Predictions of a model fitted to DFT for real and hypothetical materials (not first-principles results):

Crystal & Symmetry & Case & Functional & Remark & Result \\
\hline
Pt$_{2}$Y$_{3}$Ge$_{4}$ & #12 & - & ML-r²SCAN & - & ΔE$_{f}$ -1.04 eV atom⁻¹ \\
In4As2Se3 & P312 & - & ML-r²SCAN & - & electronic part of the relative permittivity at the r²SCAN level 8.3 \\
P-43m Cu3TaS4(100) on P4/nmm CaHI(001) & - & - & ML-r²SCAN+rVV10 with HSE06 band edges & - & valence-band offset (film minus the substrate) 1.43 eV \\
V$_{15}$Nb$_{5}$AsP$_{3}$S$_{12}$ & #8 & - & ML-r²SCAN+rVV10 & - & ΔE$_{f}$ -1.09 eV atom⁻¹ \\
SnLa$_{2}$O$_{5}$ & #62 & tin antisite on the lanthanum site (Sn$_{\mathrm{La}}$), optimal growth conditions for forming the defect & ML-r²SCAN with HSE06 band edges & further charges may be stable & formation energy for E$_{F}$ in the middle of the band gap 0.99 eV \\
MgNiGa6 & R-3m & (01-15) surface & ML-r²SCAN & - & surface energy γ 0.71 J m-2 \\
a-As$_{4}$Te$_{48}$S$_{48}$ & - & - & ML-r²SCAN with HSE06's shift & a learned potential made the glass; this method failed a lab check & predicted Tauc gap 0.77 eV \\
(11-20) InZnSbTe surface & #160 & - & ML-r²SCAN+rVV10 & - & valence band maximum below the vacuum level 5.01 eV \\
P-3m1 MgCl$_{2}$ (0001) grown on P2$_{1}$/c SrBiO$_{3}$ (011), lattice match 2 & - & - & ML-r²SCAN+rVV10 with HSE06 band edges & - & valence-band offset (film minus the substrate) -5.02 eV \\
Ti$_{2}$ZnBaN$_{4}$ & #182 & - & ML-r²SCAN & - & hole effective mass 1.58 m₀ \\
Ba5YVAs4O19 & C2/c & - & ML-r²SCANh & - & high-frequency dielectric constant 3.14 \\
P63/mmc MoTe2(0001) on Fm-3m PbS(110) & - & - & ML-r²SCAN+rVV10 with HSE06 band edges & - & valence-band offset (film minus the substrate) -0.50 eV \\
a-Na$_{0.62}$Si$_{0.38}$O$_{0.408}$N$_{0.442}$ & - & - & ML-r²SCAN & a learned potential made the glass & low-frequency dielectric constant 8.2 \\
amorphous Zr71La14Lu10Hf5 oxide & - & - & ML-r²SCAN with HSE06's shift & a learned potential made the glass; this method failed a lab check & predicted Tauc gap 5.17 eV \\
Fm-3m Au (111) on F-43m CuCl (100), lattice match 2 & - & - & ML-r²SCAN+rVV10 & this method failed a lab check & interfacial work of separation 0.90 J m-2 \\
(1 1 0) LaCdSiO$_{3}$N surface & #19 & - & ML-r²SCAN & - & surface energy γ 1.10 J m-2 \\
I-42d CdGeAs$_{2}$ (110) grown on P4$_{2}$/mnm SnO$_{2}$ (100) & - & - & ML-r²SCAN+rVV10 with HSE06 band edges & - & valence-band offset (film minus the substrate) 3.09 eV \\
GeSbS$_{3}$ & #148 & sulfur vacancy (V$_{\mathrm{S}}$) & ML-HSE & further charges may be stable & (+/0) thermodynamic transition level above the valence band edge 0.25 eV \\
Pt$_{6}$VTb & #123 & - & ML-r²SCAN & - & resistivity ρ at 300 K 22.2 micro-ohm cm \\
Zn$_{2}$Pt$_{2}$Cs & #139 & - & ML-r²SCAN & - & modulus of rigidity 18.1 GPa \\
NbFeBi$_{2}$O$_{8}$ & #65 & - & ML-r²SCAN+U & - & predicted energy band gap 0.00 eV \\
(1 0 0) ordered CdAs$_{0.5}$P$_{0.5}$ surface & #19 & - & ML-RPBE & - & CO adsorption energy (RPBE) -0.12 eV \\
(0 1 0) Mo$_{3}$Ni$_{4}$In$_{6}$P$_{2}$O$_{25}$ surface & #44 & - & ML-r²SCAN+U+rVV10 & - & valence band maximum below the vacuum level 6.45 eV \\
BaNiInO4 & Cc & - & ML-r²SCAN+U and HSE06 & - & static k value 15.0 \\